Approximate values: calculated results with some random noise added.

In approximate DFT-HSE06, the migration energy along [0 0 1] associated with Ga migration by the interstitial mechanism in TiO2 (P42/mnm, rutile, charge +3) is about 0.69 eV.
In the approximate DFT-HSE06 description of hydrogen diffusing interstitially in O₃SrTi (#140, tetragonal, charge state +1), the migration barrier for 3D diffusion is about 0.0 eV.
Note that the approximate DFT-HSE06 barrier to migration along the (0 0 1) plane for B migration by the vacancy mechanism in SiC (P63mc, 4H, on C's site, paired with a vacancy of C, charge -1) is about 4.5 eV.
The migration energy along [0 0 1] for diffusion of hafnium-site titanium via hafnium vacancies in HfO₂ (#29, polar orthorhombic, charge state -4), according to approximate DFT-r2SCAN, is about 2.47 eV.
According to approximate DFT-HSE06, the migration energy along [0 0 1] for hafnium diffusing interstitially in Al₂O₃ (#167, corundum, charge state +2) equals about 2.81 eV.
The approximate DFT-r2SCAN result for the barrier to migration along the (0 0 1) plane of nickel diffusing interstitially in La₂O₃ (#164, hexagonal, charge state 0) is 0.6 eV.
The table lists the approximate DFT-HSE06 migration barrier for 3D diffusion for Sc migration by the vacancy mechanism in SnO2 (P42/mnm, rutile, on Sn's site, paired with a vacancy of Sn, charge -5) (remark: r2SCAN's barrier changed by -0.33 eV from the smaller supercell to the larger, so it may not be converged in the cell's size; The guest and the vacancy have formal charges of one sign, so they may repel, and be kept together only by the definition) as about 2.5 eV.
Approximate DFT-r2SCAN | diffusion of zinc-site lithium via zinc vacancies in SeZn (charge state -3) (remark: The guest and the vacancy have formal charges of one sign, so they may repel, and be kept together only by the definition) | migration barrier for 3D diffusion | about 0.96 eV
As for hydrogen diffusing interstitially in Ga₂O₃ (#12, β-phase, charge state +1), the migration energy along [0 1 0] with approximate DFT-HSE06 comes out at 0.59 eV.
The migration barrier for 3D diffusion obtained with approximate DFT-r2SCAN for diffusion of platinum-site gold via platinum vacancies in Pt is about 1.59 eV.
For the migration barrier for 3D diffusion for molybdenum diffusing interstitially in SeZn (charge state +1, unpaired electrons: 1) (remark: The search reached its limit of time before it had tried every likely hop, so a lower path is likelier than usual; If the spin changes on the way, to 3 unpaired electrons, the barrier in r2SCAN could be as low as 0.98 eV; If the spin changes on the way, to 5 unpaired electrons, the barrier in r2SCAN could be as low as 0.67 eV), the approximate DFT-r2SCAN value is 1.6 eV.
Method: approximate DFT-HSE06; property: migration barrier for 3D diffusion; structure: Ag migration by the interstitial mechanism in C (Fd-3m, diamond-cubic, charge 0, unpaired electrons: 3) (remark: If the spin changes on the way, to 1 unpaired electrons, the barrier in r2SCAN could be as low as 4.51 eV; If the spin changes on the way, to 1 unpaired electrons, the barrier in HSE06 could be as low as 4.36 eV); value: 5.60 eV.
Note that the approximate DFT-r2SCAN migration energy along [0 0 1] for magnesium diffusing interstitially in GeO₂ (#136, rutile, charge state +2) is about 1.0 eV.
Using approximate DFT-HSE06, we find that the migration barrier for 3D diffusion for silver diffusing interstitially in HfO₂ (#14, monoclinic, charge state +1) is about 2.49 eV.
With exchange and correlation described by approximate DFT-HSE06, the barrier to migration along the (0 0 1) plane for sulfur diffusing interstitially in OSn (#129, tetragonal, charge state 0) is 1.09 eV.
